Estimates, from a fitted model

compound | ML-estimated refractive index
GdZn<sub>3</sub>RhO<sub>6</sub> 2.23
tetragonal cerium(IV) germanate [I4<sub>1</sub>/amd] 2.18
Ca<sub>3</sub>Zn<sub>5</sub>C<sub>14</sub>N<sub>24</sub> 1.74
tetragonal Al<sub>0.06</sub>InGa<sub>0.94</sub>P<sub>2</sub> [I-42d] 3.10
Ca<sub>3</sub>ZrSi<sub>6</sub>B<sub>6</sub>S<sub>26</sub> 2.25
Ba<sub>3</sub>Si<sub>3</sub>B<sub>2</sub>O<sub>12</sub> 1.69
NaLuAs<sub>2</sub>O<sub>7</sub> 1.71
KHgCl<sub>3</sub>(H<sub>2</sub>O)<sub>2</sub> 1.64
RbYS8W2 2.51
(NH<sub>4</sub>)<sub>2</sub>PbCl<sub>6</sub> 1.78
GaSCl<sub>7</sub> 1.82
TlZnF<sub>3</sub> 1.76
Cs2Na2TiO4 1.74
LiSc<sub>0.95</sub>Si<sub>2</sub>S<sub>0.05</sub>O<sub>6</sub> 1.69
K<sub>2</sub>LiPO<sub>4</sub> 1.52
EuTi<sub>4</sub>Cu<sub>3</sub>O<sub>12</sub> 2.62
NH<sub>4</sub>MgF<sub>3</sub> 1.39
LiSmP<sub>2</sub>H<sub>4</sub>CO<sub>7</sub> 1.64
SnC 3.20
Sr<sub>11</sub>CoSn<sub>2</sub>N<sub>11</sub> 2.46
KAg7Te4 3.17
SrMgGeO<sub>4</sub> 1.69
Li2Ca3Si8B6O29 1.62
Zr<sub>0.87</sub>Yb<sub>0.13</sub>O<sub>1.893</sub> 2.14
copper(II) selenate 1.87
Ba<sub>3</sub>Ta<sub>2</sub>Zn<sub>0.31</sub>Cd<sub>0.69</sub>O<sub>9</sub> 2.09
ordered Rb<sub>1.5</sub>Na<sub>0.5</sub>IO<sub>4</sub> 1.62
AlAs1.5P1.5O9 1.61
Cs3Sc3WO9 1.93
BaBI<sub>4</sub> 2.04
KEuBr<sub>3</sub> 1.67
Zn<sub>0.98</sub>Co<sub>0.02</sub>O 1.98